monolayer ZrNCl on Ir(100) by ML-r²SCAN+rVV10 → unrelaxed separation energy per unit area 0.42 J m-2
AuAl2(111)–1L-PtSe2 interface by ML-r²SCAN+rVV10 → unrelaxed separation energy per unit area 0.91 J m-2
monolayer ZrS2 on Td-WTe2 by ML-r²SCAN+rVV10 → unrelaxed separation energy per unit area 0.27 J m-2
Pt(111)–1L-WSi2N4 interface by ML-r²SCAN+rVV10 → unrelaxed separation energy per unit area 0.56 J m-2
monolayer WSe2 on TiN(100) by ML-r²SCAN+rVV10 → unrelaxed separation energy per unit area 0.64 J m-2
Pd(100)–1L-SnS interface by ML-r²SCAN+rVV10 → unrelaxed separation energy per unit area 2.48 J m-2
Cu(111)–1L-TiS3 interface by ML-r²SCAN+rVV10 → unrelaxed separation energy per unit area 1.35 J m-2
Ag(110)–1L-GaS interface by ML-r²SCAN+rVV10 → unrelaxed separation energy per unit area 0.50 J m-2
monolayer GaTe on NiAl(110) by ML-r²SCAN+rVV10 → unrelaxed separation energy per unit area 0.54 J m-2
monolayer MoSSe (Se side down) on Pb(111) by ML-r²SCAN+rVV10 → unrelaxed separation energy per unit area 0.42 J m-2
Cu(110)–1L-SnS2 interface by ML-r²SCAN+rVV10 → unrelaxed separation energy per unit area 4.36 J m-2
Re(10-10)–1L-arsenene interface by ML-r²SCAN+rVV10 → unrelaxed separation energy per unit area 3.56 J m-2
Rh(100)–1L-WSSe (S side down) interface by ML-r²SCAN+rVV10 → unrelaxed separation energy per unit area 1.63 J m-2
Ta(111)–1L-GeSe interface by ML-r²SCAN+rVV10 → unrelaxed separation energy per unit area 5.66 J m-2
TiN(100)–1L-PdSe2 interface by ML-r²SCAN+rVV10 → unrelaxed separation energy per unit area 1.42 J m-2
IrTe2–1L-PdS2 interface by ML-r²SCAN+rVV10 → unrelaxed separation energy per unit area 0.31 J m-2
Pt(100)–1L-GaS interface by ML-r²SCAN+rVV10 → unrelaxed separation energy per unit area 1.28 J m-2
monolayer phosphorene on TaS2 by ML-r²SCAN+rVV10 → unrelaxed separation energy per unit area 0.33 J m-2
VSe2–1L-PbI2 interface by ML-r²SCAN+rVV10 → unrelaxed separation energy per unit area 0.20 J m-2
Re(0001)–1L-GaSe interface by ML-r²SCAN+rVV10 → unrelaxed separation energy per unit area 1.00 J m-2
CoSi2(111)–1L-SnO interface by ML-r²SCAN+rVV10 → unrelaxed separation energy per unit area 1.21 J m-2
HfN(100)–1L-PtS2 interface by ML-r²SCAN+rVV10 → unrelaxed separation energy per unit area 2.63 J m-2
NbS2–1L-MoTe2 interface by ML-r²SCAN+rVV10 → unrelaxed separation energy per unit area 0.37 J m-2
monolayer phosphorene on Pt(110) by ML-r²SCAN+rVV10 → unrelaxed separation energy per unit area 3.75 J m-2